{"formula": "ordered CaSi0.4Sn0.6O3 (100)", "sg": "P4/mbm", "xc": "ML-r²SCAN", "surface energy σ [J/m²]": 1.31}
{"formula": "CaZr3Al4Cu4", "sg": "Cmcm", "xc": "ML-r²SCAN", "electron-phonon resistivity at 300 K [μΩ cm]": 62}